Surrogate-model predictions

Se on O's site next to interstitial Fe in monoclinic HfO2 in P21/c was studied in ML-predicted HSE06, where its binding energy (positive if they attract) (Se_O(0) + Fe_i(+3) → Se_O–Fe_i(+3)) equals 0.53 eV.
A F–La defect pair (F_i–La_Ga) in alpha-GaN was studied in surrogate HSE06, where its binding energy (positive if they attract) (La_Ga(0) + F_i(0) → La_Ga–F_i(0)) equals 0.85 eV.
Interstitial H next to interstitial vanadium (V, which isn't a vacancy) in diamond cubic Si in Fd-3m was studied in surrogate HSE06, where its binding energy (positive if they attract) (Fermi level at mid-gap) equals 1.48 eV.
Within ML-predicted HSE06, a Li–O defect pair (Li_i–O_N) in h-BN in P6_3/mmc, #194 is found to have a binding energy (positive if they attract) (Fermi level at mid-gap) of -1.74 eV.
Within surrogate HSE06, interstitial Cu next to interstitial Na in 2H-MoS2 in P63/mmc is found to have a binding energy (positive if they attract) (Cu_i(0) + Na_i(+1) → Cu_i–Na_i(+1)) of 0.09 eV.
Within ML-predicted HSE06, a P–As defect pair (PO–AsSi) in quartz (SiO2) in P3_221, #154 is found to have a binding energy (positive if they attract) (between neutral defects) of 3.64 eV.
A Ti–P defect pair (TiC–PC) in 4H-SiC in P6_3mc, #186 was studied in estimated HSE06, where its binding energy (positive if they attract) (P_C(+1) + Ti_C(+1) → P_C–Ti_C(+2)) equals -0.2 eV.
Ca on Al's site next to P on Al's site in α-Al2O3 in R-3c was studied in estimated HSE06, where its binding energy (positive if they attract) (Fermi level at mid-gap) equals 1.24 eV.
A Zr–P defect pair (ZrAl–PAl) in wurtzite AlN in P6_3mc, #186 was studied in ML-estimated HSE06, where its binding energy (positive if they attract) (Fermi level at the valence band's top) equals -0.9 eV.
A C–Ag defect pair (CSn–AgSn) in rutile SnO2 in P4_2/mnm, #136 was studied in ML-HSE06, where its binding energy (positive if they attract) (between neutral defects) equals 1.44 eV.
Within ML-HSE06, an Y–Mo defect pair (YGa–MoGa) in β-Ga2O3 in C2/m, #12 is found to have a binding energy (positive if they attract) (Mo_Ga(+3) + Y_Ga(0) → Mo_Ga–Y_Ga(+3)) of 0.02 eV.
Within ML-predicted HSE06, Re on Hf's site next to interstitial C in HfSiO4 in I41/amd is found to have a binding energy (positive if they attract) (Re_Hf(+2) + C_i(+4) → Re_Hf–C_i(+6)) of -2.41 eV.